Rough figures, taken from calculations and perturbed at random.

Approximate DFT (r2SCAN) | Sr on Hf's site next to a vacancy of O in HfZrO4 (Pc, an ordered alloy) | metastable transition level above valence band (-3/-4) | about 4.47 eV
This section concerns a N atom occupying an O lattice site (NO) in zincite (ZnO), whose metastable transition level above valence band (+2/+1) in approximate PBE0 is about 0.52 eV.
As for H at an interstitial site paired with a Zr atom occupying a Hf lattice site (H<sub>i</sub>–Zr<sub>Hf</sub>) in monoclinic HfO<sub>2</sub>, the metastable transition level above valence band (+1/0) with approximate hybrid DFT (HSE06) comes out at about 4.71 eV.
In the case of a Zr atom occupying a Hf lattice site paired with a Ba atom occupying a Hf lattice site (ZrHf–BaHf) in monoclinic HfO<sub>2</sub> (remark: the host may rearrange around Ba_Hf–Zr_Hf(0)), the metastable transition level above valence band (0/-1) from approximate PBE0 is 1.73 eV.
Q: What is the approximate hybrid DFT (HSE06) metastable transition level above valence band (+1/0) for a vacant O site paired with a Sr atom occupying a Hf lattice site (VO–SrHf) in orthorhombic HfO<sub>2</sub> (Pca2<sub>1</sub>)? A: 0.4 eV.
In this work, the metastable transition level above valence band (-1/-2) for an O atom occupying a F lattice site paired with a La atom occupying a Ca lattice site (OF–LaCa) in cubic CaF<sub>2</sub> (Fm-3m) (remark: the host may rearrange around La_Ca–O_F(-2)) at the approximate hybrid DFT (HSE06) level is 9.02 eV.
The approximate hybrid DFT (HSE06) functional places the metastable transition level above valence band (+1/0) for As on Si's site next to P on Si's site in 4H-SiC (P63mc) at 3.16 eV.
The short answer is that the approximate hybrid DFT (HSE06) metastable transition level above valence band (+1/0) for a Sr atom occupying a Hf lattice site paired with a C atom occupying an O lattice site (SrHf–CO) in m-HfO<sub>2</sub> (remark: the host may rearrange around C_O–Sr_Hf(+1)) is 3.5 eV.
For reference, the approximate hybrid DFT (HSE06) metastable transition level above valence band (0/-1) for a vacant Ti site paired with a vacant O site (VTi–VO) in anatase TiO<sub>2</sub> (I4<sub>1</sub>/amd) (remark: the host may rearrange around v_O–v_Ti(0)) is about 1.88 eV.
If you need the metastable transition level above valence band (+8/+7) for C on O's site next to a vacancy of O in monoclinic HfO2 (P21/c) (remark: C_O–v_O(+8) may not be converged), approximate hybrid DFT (HSE06) gives 2.02 eV.
For the metastable transition level above valence band (-3/-4) for a P atom occupying a Si lattice site paired with a B atom occupying a Si lattice site (PSi–BSi) in beta-Si<sub>3</sub>N<sub>4</sub> (remark: some electrons of B_Si–P_Si(-4) may be the host's own; B_Si–P_Si(-4) may not be converged), the approximate DFT (r2SCAN) value is about 5.25 eV.
Going by approximate hybrid DFT (HSE06), the metastable transition level above valence band (-2/-3) for a vacant Zr site (VZr) in zircon (ZrSiO<sub>4</sub>) should be about 2.37 eV.
The approximate hybrid DFT (HSE06) result for the metastable transition level above valence band (+2/+1) of a Mg atom occupying a Ga lattice site paired with a C atom occupying a N lattice site (MgGa–CN) in wurtzite GaN (P6<sub>3</sub>mc) is about 1.41 eV.
Estimated metastable transition level above valence band (-1/-2) for the O self-interstitial (O<sub>i</sub>) in monoclinic ZrO<sub>2</sub> (P2<sub>1</sub>/c) (approximate DFT (r2SCAN)): about 1.5 eV.
The approximate hybrid DFT (HSE06) value of the metastable transition level above valence band (-1/-2) for La on Hf's site next to interstitial H in HfO2 (Pca21) is 1.68 eV.
With approximate DFT (r2SCAN), the metastable transition level above valence band (+2/+1) for a F atom occupying a C lattice site (FC) in 4H-SiC is 0.6 eV.
